Machine-learning estimates, not calculations

PrH2(110) [Fm-3m] deposited on PbTe(110) [Fm-3m]
functional: estimated r²SCAN+rVV10
remark: this method failed a lab check: work of separation
work of separation W_sep: 0.97 J/m2

BaCeO3(001) [Pnma] deposited on HfO2(100) [P42/nmc]
functional: estimated r²SCAN+rVV10
work of separation W_sep: 2.36 J/m2

HfSiO4(100) [I41/amd] deposited on Al5C3N(0001) [P63/mmc]
functional: estimated r²SCAN+rVV10
work of separation W_sep: 1.04 J/m2

I4/mcm Zr2Ni(101) on P-3m1 Ti2O(0001)
functional: estimated r²SCAN+rVV10
work of separation W_sep: 3.9 J/m2

Rb2S(110) [Fm-3m] deposited on SiS2(010) [Ibam]
functional: estimated r²SCAN+rVV10
work of separation W_sep: 0.25 J/m2

Pnma Ru2Si(001) on I4/mcm Pt3Ge(211)
functional: estimated r²SCAN+rVV10
work of separation W_sep: 3.77 J/m2

LiPd(10-11) [P-6m2] deposited on ScRh3(100) [Pm-3m]
functional: estimated r²SCAN+rVV10
work of separation W_sep: 3.16 J/m2

Au(001)–C40-structured VSi2(11−21) interface
functional: estimated r²SCAN+rVV10
remark: this method has passed no lab check, and failed one on pairs that react
work of separation W_sep: 2.72 J/m2

Er(0001) [P63/mmc] deposited on LuRh2(100) [Fd-3m]
functional: estimated r²SCAN+rVV10
work of separation W_sep: 3.8 J/m2

CuPd(110)–B-type pentoxide-structured Ta2O5(100) interface
functional: estimated r²SCAN+rVV10
remark: this method failed a lab check: a work of adhesion's change between two substrates
work of separation W_sep: 1.08 J/m2

SrSn(001) [Cmcm] deposited on YbHg(100) [Pm-3m]
functional: estimated r²SCAN+rVV10
work of separation W_sep: 1.44 J/m2

Fm-3m Ir(111) on P2/c YTaO4(010)
functional: estimated r²SCAN+rVV10
remark: this method failed a lab check: work of separation
work of separation W_sep: 0.96 J/m2

Ir4Si5(001) [P21/m] deposited on Ag3Sn(021) [Pmmn]
functional: estimated r²SCAN+rVV10
work of separation W_sep: 2.07 J/m2

Ta2C(0001) [P-3m1] deposited on CaSO4(001) [Cmcm]
functional: estimated r²SCAN+rVV10
remark: this method failed a lab check: work of separation
work of separation W_sep: 0.67 J/m2

Li(110) [Im-3m] deposited on ZrGe(010) [Pnma]
functional: estimated r²SCAN+rVV10
work of separation W_sep: 1.75 J/m2

Ti3SiC2(0001) [P63/mmc] deposited on ZnAl2Se4(100) [I-4]
functional: estimated r²SCAN+rVV10
remark: this method failed a lab check: work of separation
work of separation W_sep: 2.25 J/m2

Pm-3n V3Sn(100) on P42/mcm AgTaF6(001)
functional: estimated r²SCAN+rVV10
remark: this method failed a lab check: work of separation
work of separation W_sep: 1.76 J/m2

Pmmn Cu3Ge(100) on R-3m NaInSe2(11-20)
functional: estimated r²SCAN+rVV10
remark: this method failed a lab check: work of separation
work of separation W_sep: 0.92 J/m2

FePt(100) [P4/mmm] deposited on LaSeF(10-12) [P63/mmc]
functional: estimated r²SCAN+rVV10
remark: this method failed a lab check: work of separation
work of separation W_sep: 1.75 J/m2

TaB(111) [Cmcm] deposited on Hf3Al3C5(0001) [P63/mmc]
functional: estimated r²SCAN+rVV10
work of separation W_sep: 3.57 J/m2

Mo2N(100) [I41/amd] deposited on TaAs2(20-1) [C2/m]
functional: estimated r²SCAN+rVV10
work of separation W_sep: 2.55 J/m2

TaB2(10-12) [P6/mmm] deposited on Hg3S2Cl2(100) [I213]
functional: estimated r²SCAN+rVV10
remark: this method failed a lab check: work of separation
work of separation W_sep: 2.26 J/m2

Fd-3m MgCu2(111) on P6/mmm TaB2(10-11)
functional: estimated r²SCAN+rVV10
work of separation W_sep: 2.98 J/m2

BiF3(010) [Pnma] deposited on SrSe(100) [Fm-3m]
functional: estimated r²SCAN+rVV10
work of separation W_sep: 0.56 J/m2

P-4m2 Si3Ge(112) [diamond structure (110)] on Pm-3m SrTiO3(110)
functional: estimated r²SCAN+rVV10
work of separation W_sep: 1.85 J/m2

Mo(110) on In2O3(11−20) (corundum structure)
functional: estimated r²SCAN+rVV10
remark: this method failed a lab check: a work of adhesion's change between two substrates
work of separation W_sep: 3.13 J/m2

TaAs2(10-1) [C2/m] deposited on Sc3InN(100) [Pm-3m]
functional: estimated r²SCAN+rVV10
work of separation W_sep: 2.51 J/m2

P31c Si3N4(10-10) on P21/c Sr2B2O5(001)
functional: estimated r²SCAN+rVV10
work of separation W_sep: 2.35 J/m2

Pd(100) [Fm-3m] deposited on NiSb(10-11) [P63/mmc]
functional: estimated r²SCAN+rVV10
work of separation W_sep: 3.53 J/m2

Mo3Ge(100) [Pm-3n] deposited on Ti5Se4(110) [I4/m]
functional: estimated r²SCAN+rVV10
work of separation W_sep: 1.98 J/m2

Y(0001)–rock salt-structured ZrN(001) interface
functional: estimated r²SCAN+rVV10
remark: this method has passed no lab check, and failed one on pairs that react
work of separation W_sep: 2.39 J/m2

PdCu3(100) [Pm-3m] deposited on ZrB12(111) [Fm-3m]
functional: estimated r²SCAN+rVV10
work of separation W_sep: 4.14 J/m2